Estimates, from a fitted model

Table. ML-estimated band-gap energy [eV].
Ba2SrSO6 5.26
Rb₁₉B₄H₁₉Hg₇Se₁₉C₄ 2.30
Li₂In₂SiSe₄.₅S₁.₅ 2.86
Be₂K₂O₇Si₂ 7.07
HfNa₁.₇Cu₀.₃Se₃ (No. 11) 1.47
Ga₁.₅₈In₀.₄₂O₃ 4.25
Mo0.29W0.71S2 2.05
BaCl₁₃Eu₃Li₂ 3.27
Zn₀.₇₃Fe₀.₂₇Ga₂Se₄ 2.16
P₄Te₃ 1.22
GdMo₂O₈Rb 3.87
Cr₁.₉V₀.₁Se₃ 0.72
Cs₂AgBi₀.₁₉Sb₀.₈₁Br₆ (No. 225) 2.13
Cs₂GeHgTe₄ 1.11
Ba₁.₉₈Mn₀.₀₂ZnMoO₆ 2.50
S₀.₇₅Ca₀.₂₅ 2.41